formula  space group  system  functional  remark  result
largely disordered CrMg on amorphous Al2O3, with 7 interfacial O atoms per nm²  -  -  ML-DFT-r2SCAN  a learned potential made the glass  work of separation with slabs frozen at the interface geometry 2.6 J m⁻²
glassy hafnium silicon tin oxide (Hf0.57Si0.3Sn0.13O2)  -  -  ML-r2SCAN with HSE06's shift  a learned potential made the glass; this method failed a lab check  estimated Tauc optical gap 5.0 eV
Pd4MgCa (100) surface  #216  -  ML-DFT-r2SCAN  -  electron work function 3.9 eV
cubic KMgF3(100)/pyrochlore La2Sn2O7(100) junction  -  -  ML-r2SCAN+rVV10 with HSE06 band edges  -  valence band offset (KMgF3 relative to La2Sn2O7) -3.0 eV
glassy SiAlLaON (19.2 at.% Si, 13.2 at.% Al, 7.6 at.% La, 41.5 at.% O and 18.6 at.% N)  -  -  an ML model of a learned potential  -  mass density 3.7 g cm⁻³
chalcopyrite AgInTe2(001)/cubic Si(100) junction  -  -  ML-r2SCAN+rVV10 with HSE06 band edges  -  valence band offset (AgInTe2 relative to Si) 0.2 eV
YGdO2Br2  #99  -  ML-r2SCAN+rVV10  -  formation enthalpy -3.2 eV per atom
Zn(10-10)/single-layer PbI2 contact  -  -  ML-r2SCAN+rVV10  -  unrelaxed interfacial cleavage energy 0.3 J m⁻²
TiGa2MgO6  #74  -  ML-r2SCAN+U  -  estimated electronic band gap 3.0 eV
TiO2  #14  Mn_{Ti}  ML-DFT-HSE06  further charges may be stable  donor level (+1/0) above E_v 0.5 eV
BiRh4Sr2As3  #115  -  ML-DFT-r2SCAN  -  ω_p 3.6 eV
Co(0001) on SrHfO3(001) (orthorhombic perovskite structure)  -  -  ML-r2SCAN+rVV10 with HSE06 band edges  -  E_c − E_F at the interface 2.0 eV